Surrogate-model predictions

1. monoclinic HfO2, single O vacancy with Li on the Hf sublattice as its nearest neighbour: ML-predicted HSE06 (remark: shallow levels aren't counted) ε(-1/-2) referenced to the valence band edge 4.77 eV
2. monoclinic ZrO2, yttrium on the zirconium site paired with an extra, interstitial beryllium atom: estimated HSE06 (remark: shallow levels aren't counted) distance of the +1/-1 level below the conduction band 0.73 eV